beryllium indium sulfide (BeIn₂S₄) (No. 227) by ML-r²SCAN -> vibrational free energy at 50 K 43 meV per atom